ML estimates for materials that may not exist (not calculations).

Within ML-DFT (r2SCAN), Li2Pb(OH)6 (space group R-3) is found to have a static dielectric constant κ of 8.1.
Mg2AlC2H (space group #62) was studied in ML-DFT (r2SCAN), where its static dielectric constant κ equals 16.6.
orthorhombic dicalcium germanide was studied in ML-DFT (r2SCAN), where its static dielectric constant κ equals 24.9.
TlInV4O12 (space group #15) was studied in ML-DFT (r2SCAN), where its static dielectric constant κ equals 13.0.
Within ML-DFT (r2SCAN), MgBeMo2O8 (space group #154) is found to have a static dielectric constant κ of 5.16.
ScPrO2Te (space group #36) was studied in ML-DFT (r2SCAN), where its static dielectric constant κ equals 19.0.
NaSbSe2 (space group R-3m) was studied in ML-r2SCAN and HSE06, where its static dielectric constant κ equals 96.
Within ML-DFT (r2SCAN), RbTiO(NO3)3 (space group #4) is found to have a static dielectric constant κ of 6.31.